{"formula": "Nb2PtGa3", "sg": "P6_3/mmc", "xc": "ML-DFT (r2SCAN)", "cohesive energy with spin-orbit coupling [eV/atom]": 4.9}
{"formula": "RbHgBr3", "sg": "Pm-3m", "xc": "ML-r²SCAN+rVV10", "cohesive energy with spin-orbit coupling [eV/atom]": 2.3}
{"formula": "Ca2C2Te", "sg": "C2/c", "xc": "ML-DFT (r2SCAN)", "cohesive energy with spin-orbit coupling [eV/atom]": 5.0}
{"formula": "Fe3NiRh2Al3", "sg": "Pm", "xc": "ML-DFT (r2SCAN)", "cohesive energy with spin-orbit coupling [eV/atom]": 4.9}